hexagonal PrHBr₂ (P6₃/mmc, hexagonal) by ML-r²SCAN with spin–orbit coupling -> coefficient α of the linear-in-k spin splitting in the conduction band 0.000 eV Å
In₀.₅₆₂₅Al₀.₃₇₅Ga₀.₀₆₂₅As/SiGe (56.25% Ge) (substrate: Si₀.₀₃Ge₀.₉₇(001)) by ML-HSE06 with spin–orbit coupling -> estimated band gap of the first layer 1.2 eV
orthorhombic Ag₂GeS₃ (Imm2, orthorhombic), at 300 K by ML-r²SCAN -> 90% thermal conductivity accumulation frequency 143 cm^-1
monoclinic C₈H₁₂Cu₂FeN₄O₂S₂ (P2₁/c, monoclinic) by ML-r²SCAN -> r²SCAN energy gap without spin-orbit interaction 1.7 eV
rhombohedral MnNi₄BiSb₂ (R3m, rhombohedral) by ML-r²SCAN -> imaginary part of the interband dielectric function at 2 eV 15
monoclinic YAl₂Sn₂ (P2₁/m, monoclinic) by ML-r²SCAN -> C66 27 GPa
orthorhombic SiPO₄ (Pnma, orthorhombic) by ML-GW (G0W0@r²SCAN) -> estimated Eg (with SOC) 8.7 eV
orthorhombic RbAgS (Cmcm, orthorhombic) by ML-r²SCAN+rVV10 and r²SCAN -> integrated IR intensity (strongest peak) 131 km/mol
orthorhombic Sr₃Cl₅Br (Cmcm, orthorhombic) by ML-r²SCAN -> energy separation between the two lowest conduction bands 0.3 eV
monoclinic Pt₂SbSe₄ (C2/m, monoclinic) by ML-r²SCAN+rVV10 -> C44 31 GPa
triclinic C₂₀H₁₆B₂O₂ (P-1, triclinic) by ML-r²SCAN+rVV10 -> density 1.4 g cm⁻³
TaCoNiGa (F-43m) by ML-r²SCAN -> average interband ε₂ between 800 and 2500 nm 31